Predictions of a model fitted to DFT (not first-principles results):

ML-HSE06 run on CaMn2Te2 (space group No. 11), (001) surface plane, from the bulk band edges finished: ionisation energy = 4.95 eV
ML-HSE06 run on CeGdO2S (space group No. 156), (01-11) surface plane, from the bulk band edges finished: ionisation energy = 4.24 eV